formula, theory, remark, static dielectric constant ε0
non-crystalline Si0.55B0.45O0.851N0.616, ML-r²SCAN, a learned potential made the glass, 4.8
non-crystalline 40.8Ta2O5-46.2MgO-13.1Al2O3 (mol%), ML-r²SCAN, a learned potential made the glass, 15
amorphous H37B28N21C14 at 1.959 g/cm³, ML-r²SCAN, a learned potential made the glass, 5.6
non-crystalline 44.3In2O3·19.7Ga2O3·36.1ZnO, ML-r²SCAN, a learned potential made the glass, 15